At the ML-HSE level, MgGe₂B₂O₈ (P1̄) shows a predicted band gap Eg of 5.6 eV.
According to ML-HSE, Mg₃Al₇O₁₃S (Pmmn) has a predicted band gap Eg of 2.1 eV.
At the ML-HSE level, C₂₁H₁₄N₄ (P1̄) shows a predicted band gap Eg of 2.6 eV.
According to ML-evGW0, SrTa2N4 (Cmcm) has a predicted band gap Eg of 1.1 eV.
At the ML-HSE level, Ce4N2S3 (Imm2) shows a predicted band gap Eg of 0.7 eV.
According to ML-HSE, Re₃Se₄Cl (P1̄) has a predicted band gap Eg of 1.8 eV.
According to ML-HSE, Li₂CuSiS₄ (P2/m) has a predicted band gap Eg of 0.1 eV.
According to ML-HSE, CaYHf₂N₄ (P2/m) has a predicted band gap Eg of 0.0 eV.
At the ML-HSE level, CsCoGe₂Se₇ (C2) shows a predicted band gap Eg of 1.8 eV.
According to ML-HSE, LiBSe₂O₈ (P4̄) has a predicted band gap Eg of 6.2 eV.
At the ML-HSE level, sodium manganese orthosilicate (Na₂MnSiO₄) (Pc) shows a predicted band gap Eg of 4.0 eV.
At the ML-HSE level, CsTaCl6 (C2/c) shows a predicted band gap Eg of 4.1 eV.
At the ML-HSE level, CaVCl₄ (C2/m) shows a predicted band gap Eg of 4.2 eV.
At the ML-HSE level, CaBeO₂ (P3₁21) shows a predicted band gap Eg of 6.8 eV.
At the ML-HSE level, La4Y2O9 (C2/m) shows a predicted band gap Eg of 5.0 eV.
At the ML-HSE level, Mg₂ScSbN₄ (Pmn2₁) shows a predicted band gap Eg of 3.4 eV.